{"formula": "tetragonal MgH₂(100)/cubic BaTe(100)", "xc": "ML-r²SCAN+rVV10", "remark": "this method failed a lab check", "work of separation (WoS) [J m⁻²]": 0.48}
{"formula": "tetragonal TaNi₂(001)/hexagonal TlInS₂(0001)", "xc": "ML-r²SCAN+rVV10", "remark": "this method failed a lab check", "work of separation (WoS) [J m⁻²]": 1.08}
{"formula": "cubic TmAu(100)/orthorhombic RuSb₂(010)", "xc": "ML-r²SCAN+rVV10", "remark": "this method failed a lab check", "work of separation (WoS) [J m⁻²]": 2.54}
{"formula": "tetragonal AgAuF₄(110)/cubic BaSnO₃(100)", "xc": "ML-r²SCAN+rVV10", "remark": "this method failed a lab check", "work of separation (WoS) [J m⁻²]": 1.06}
{"formula": "cubic NdB₆(111)/rhombohedral LaCuO₂(01-12)", "xc": "ML-r²SCAN+rVV10", "remark": "this method failed a lab check", "work of separation (WoS) [J m⁻²]": 1.05}
{"formula": "R-3m CuGaO2(11-20) on Pna21 LiB3O5(210)", "xc": "ML-r²SCAN+rVV10", "remark": "this method failed a lab check", "work of separation (WoS) [J m⁻²]": 0.90}
{"formula": "rhombohedral PtCoO₂(0001)/orthorhombic BiTaO₄(100), fit 2", "xc": "ML-r²SCAN+rVV10", "remark": "this method failed a lab check", "work of separation (WoS) [J m⁻²]": 2.60}
{"formula": "hexagonal SrAgP(0001)/cubic InSb(110)", "xc": "ML-r²SCAN+rVV10", "remark": "this method failed a lab check", "work of separation (WoS) [J m⁻²]": 0.89}
{"formula": "Fd-3m NdPt2(110) on Pna21 BeSiN2(010)", "xc": "ML-r²SCAN+rVV10", "remark": "this method failed a lab check", "work of separation (WoS) [J m⁻²]": 2.29}
{"formula": "cubic Li₂AgSb(110)/cubic Ge(110), fit 2", "xc": "ML-r²SCAN+rVV10", "remark": "this method failed a lab check", "work of separation (WoS) [J m⁻²]": 1.31}
{"formula": "orthorhombic MoO₃(100)/rhombohedral AgScO₂(0001)", "xc": "ML-r²SCAN+rVV10", "remark": "this method failed a lab check", "work of separation (WoS) [J m⁻²]": 0.85}
{"formula": "tetragonal AgIn₅Se₈(001)/rhombohedral BaTiO₃(11-20)", "xc": "ML-r²SCAN+rVV10", "remark": "this method failed a lab check", "work of separation (WoS) [J m⁻²]": 0.47}